Values estimated by a neural network for known or invented materials (not first-principles results)

Within ML-r²SCAN+rVV10, a dilute Al impurity in tellurium (R-3m, #166) is found to have an E_sol relative to the pure solute element of -0.63 eV.
Within ML-r²SCAN+U, Fe₂CuNiBa₂F₁₄ (C2/c, #15) (remark: without LO-TO splitting) is found to have a highest phonon wavenumber at q = 0 (without LO–TO splitting) of 583 cm⁻¹.
VTlF₃ (P6₃/mmc, #194) was studied in ML-r²SCAN0, where its static relative permittivity equals 13.7.
Within ML-r²SCAN, Sn on GaP(001) is found to have a γ_int of 0.57 J m-2.